amorphous Cr60La25B15 oxynitride with 13% N
functional: ML-r²SCAN+rVV10
remark: a learned potential made the glass
mass per unit volume: 4.79 g/cc

amorphous Ta0.81Zn0.13Sn0.06O2.275
functional: ML-r²SCAN+rVV10
remark: a learned potential made the glass
mass per unit volume: 7.44 g/cc

amorphous Y0.87Hf0.13O1.565
functional: ML-r²SCAN+rVV10
remark: a learned potential made the glass
mass per unit volume: 5.71 g/cc

amorphous Ge28Sb37Te35
functional: ML-r²SCAN+rVV10
remark: a learned potential made the glass
mass per unit volume: 5.78 g/cc